Values estimated by a neural network for known or invented materials (not simulated directly).

tetragonal SnO2 (100)/cubic antiperovskite Ca3PN (110) by ML-r2SCAN+rVV10 (remark: this method failed a lab check) -> work per unit area to separate the interface into two free surfaces 1.2 J m⁻²